{"formula": "Sr2Zn7F18", "sg": "P-1, triclinic", "xc": "ML-r2SCAN + spin-orbit coupling", "SOC-corrected r2SCAN band gap [eV]": 4.86}
{"formula": "K3Ba4TlH24Ru4", "sg": "P63mc, hexagonal", "xc": "ML-r2SCAN + spin-orbit coupling", "SOC-corrected r2SCAN band gap [eV]": 1.96}
{"formula": "CaMgSi", "sg": "P4/nmm, tetragonal", "xc": "ML-r2SCAN + spin-orbit coupling", "SOC-corrected r2SCAN band gap [eV]": 0.21}
{"formula": "C18H18N8Pd", "sg": "P-1, triclinic", "xc": "ML-r2SCAN + spin-orbit coupling", "SOC-corrected r2SCAN band gap [eV]": 2.47}
{"formula": "La2VO4(AsO4)", "sg": "I-4m2", "xc": "ML-r2SCAN + spin-orbit coupling", "SOC-corrected r2SCAN band gap [eV]": 3.81}
{"formula": "C5H9P9O2Mo", "sg": "P-1, triclinic", "xc": "ML-r2SCAN + spin-orbit coupling", "SOC-corrected r2SCAN band gap [eV]": 1.40}
{"formula": "BaPbAl4O8", "sg": "P1, triclinic", "xc": "ML-r2SCAN + spin-orbit coupling", "SOC-corrected r2SCAN band gap [eV]": 4.12}
{"formula": "Cs4Li2Pd2Br5Cl5", "sg": "P2/m, monoclinic", "xc": "ML-r2SCAN + spin-orbit coupling", "SOC-corrected r2SCAN band gap [eV]": 1.51}
{"formula": "S21H14N2O3", "sg": "P21, monoclinic", "xc": "ML-r2SCAN + spin-orbit coupling", "SOC-corrected r2SCAN band gap [eV]": 2.62}
{"formula": "Rb2Mn2C12O12·2H2O", "sg": "P21/c, monoclinic", "xc": "ML-r2SCAN + spin-orbit coupling", "SOC-corrected r2SCAN band gap [eV]": 2.05}
{"formula": "Cd6Te5S", "sg": "P3m1, trigonal", "xc": "ML-r2SCAN + spin-orbit coupling", "SOC-corrected r2SCAN band gap [eV]": 0.56}
{"formula": "Sn8H12NNaO10", "sg": "P-1, triclinic", "xc": "ML-r2SCAN + spin-orbit coupling", "SOC-corrected r2SCAN band gap [eV]": 2.72}
{"formula": "BiMgGaS4", "sg": "P-1, triclinic", "xc": "ML-r2SCAN + spin-orbit coupling", "SOC-corrected r2SCAN band gap [eV]": 1.60}
{"formula": "CuInTeS", "sg": "Cc, monoclinic", "xc": "ML-r2SCAN + spin-orbit coupling", "SOC-corrected r2SCAN band gap [eV]": 0.38}
{"formula": "LaIn3Co4O12", "sg": "Im-3, cubic", "xc": "ML-r2SCAN + spin-orbit coupling", "SOC-corrected r2SCAN band gap [eV]": 1.10}
{"formula": "ZnW2O7", "sg": "P-1, triclinic", "xc": "ML-r2SCAN + spin-orbit coupling", "SOC-corrected r2SCAN band gap [eV]": 2.84}
{"formula": "Li3Y(BO3)2", "sg": "P21/c, monoclinic", "xc": "ML-r2SCAN + spin-orbit coupling", "SOC-corrected r2SCAN band gap [eV]": 5.76}
{"formula": "P18H26Lu2N2O20", "sg": "P-1, triclinic", "xc": "ML-r2SCAN + spin-orbit coupling", "SOC-corrected r2SCAN band gap [eV]": 4.16}
{"formula": "KLa2AgO2S2", "sg": "P-4m2, tetragonal", "xc": "ML-r2SCAN + spin-orbit coupling", "SOC-corrected r2SCAN band gap [eV]": 2.54}
{"formula": "Th3U3Cd3B4O24", "sg": "I-43d, cubic", "xc": "ML-r2SCAN + spin-orbit coupling", "SOC-corrected r2SCAN band gap [eV]": 2.09}
{"formula": "Zn2PdO4", "sg": "P4122, tetragonal", "xc": "ML-r2SCAN + spin-orbit coupling", "SOC-corrected r2SCAN band gap [eV]": 1.47}
{"formula": "FrP3O8", "sg": "P-3m1, trigonal", "xc": "ML-r2SCAN + spin-orbit coupling", "SOC-corrected r2SCAN band gap [eV]": 5.46}
{"formula": "BaH2PbS2O", "sg": "P21/c, monoclinic", "xc": "ML-r2SCAN + spin-orbit coupling", "SOC-corrected r2SCAN band gap [eV]": 2.12}
{"formula": "BiGaO3", "sg": "Pnma", "xc": "ML-r2SCAN + spin-orbit coupling", "SOC-corrected r2SCAN band gap [eV]": 2.72}